ML-r2SCAN gives tetragonal Ti₅GaSi₂ (space group I4/mcm, no. 140) an incompressibility of 138 GPa. ML-r2SCAN+rVV10 predicts that Rb4Ru2OBr10 (space group I4/mmm) has an incompressibility of 19.1 GPa. ML-r2SCAN+rVV10 predicts that monoclinic SrPmAgS₃ (space group C2/m, no. 12) has an incompressibility of 63 GPa. ML-PBEsol gives monoclinic Cr₅S₈ (space group C2/m, no. 12) an incompressibility of 77 GPa. ML-r2SCAN gives monoclinic MnCoGe₃O₈ (space group C2/m, no. 12) an incompressibility of 161 GPa. ML-r2SCAN+rVV10 predicts that rhombohedral MgBe₂Sb₆ (space group R-3, no. 148) has an incompressibility of 41.8 GPa. ML-r2SCAN+D4 gives rhombohedral CuGa₃GeBiSb (space group R3m, no. 160) an incompressibility of 60 GPa. ML-r2SCAN gives trigonal Sr₂Y₃Al₃Rh₂ (space group P31c, no. 159) an incompressibility of 42.2 GPa. ML-r2SCAN predicts that rhombohedral Cs₂LaTiO₃N (space group R3, no. 146) has an incompressibility of 54 GPa. ML-r2SCAN predicts that tetragonal ZrPd₈ (space group I4/mmm, no. 139) has an incompressibility of 181 GPa. ML-r2SCAN gives triclinic Na₈Sr₄Mg₃Ga(PO₄)₈ (space group P-1, no. 2) an incompressibility of 83 GPa. ML-r2SCAN predicts that monoclinic BaIrSi (space group C2/m, no. 12) has an incompressibility of 44.5 GPa. ML-r2SCAN+U predicts that monoclinic La₂Y₃Al₃Ru₂O₁₃ (space group Pm, no. 6) has an incompressibility of 183 GPa. ML-r2SCAN+rVV10 gives triclinic Zn₅Fe₅GaGeS₁₆ (space group P1, no. 1) an incompressibility of 47.5 GPa. ML-r2SCAN predicts that Sr2PdPuO6 (space group P-3) has an incompressibility of 142 GPa. ML-r2SCAN+U predicts that La2YTi9In8O35 (space group P-1) has an incompressibility of 179 GPa. ML-r2SCAN gives hexagonal Sc₃Ru₃Sn₂Zn (space group P-62m, no. 189) an incompressibility of 135 GPa. ML-r2SCAN+rVV10 gives cubic Cs₂TiI₆ an incompressibility of 13.7 GPa. ML-r2SCAN gives tetragonal Mg₅Ca₂Al₂O₅ (space group I4/mmm, no. 139) an incompressibility of 100 GPa. ML-r2SCAN gives Hf3In3SbTe13Ru8 (space group R-3m) an incompressibility of 70 GPa. ML-r2SCAN predicts that hexagonal Ti₃H₂Se₃ (space group P-62m, no. 189) has an incompressibility of 103 GPa. ML-r2SCAN predicts that trigonal MgCd₂Te₃ (space group P3m1, no. 156) has an incompressibility of 39.4 GPa. ML-r2SCAN predicts that tetragonal Sr₂Ni₄GeP₃ (space group P-4m2, no. 115) has an incompressibility of 111 GPa. ML-r2SCAN gives rhombohedral Ti₁₁Si₃Sb₂Mo₄C₆ (space group R-3m, no. 166) an incompressibility of 184 GPa.